{"formula": "amorphous Y41Al37Sb12Ti10 oxide", "xc": "ML-HSE06", "remark": "a learned potential made the glass", "predicted energy gap including band tails [eV]": 4.7}
{"formula": "amorphous Zr38Si25Li19Mo18 oxide", "xc": "ML-r2SCAN", "remark": "a learned potential made the glass", "static k value": 13}
{"formula": "NaAlSiSn2Pt", "sg": "Pm", "xc": "ML-GW (G0W0 from HSE06)", "predicted bandgap [eV]": 0.3}
{"formula": "Sn2GeO4", "sg": "P2/c", "xc": "ML-r2SCAN, quasi-harmonic to first order", "α_V/3 at 300 K (r2SCAN) [10⁻⁶/K]": 12}
{"formula": "VHf2CaN2(11-20)", "sg": "P-6m2", "xc": "ML-r2SCAN", "E_surf [J/m²]": 1.6}
{"formula": "HfC(100) (Fm-3m) grown on InNbO4(010) (P2/c)", "xc": "ML-r2SCAN+rVV10", "remark": "this method failed a lab check", "work of separation (WoS) [J/m²]": 1.4}
{"formula": "MoSr3N4", "sg": "Pmn2_1", "case": "Mo_{i} center", "xc": "ML-HSE06", "remark": "further charges may be stable", "charge-state transition level (0/+) referenced to the VBM [eV]": 2.5}
{"formula": "As55Te45 glass", "xc": "an ML model of a learned potential", "mass density [g cm⁻³]": 5.3}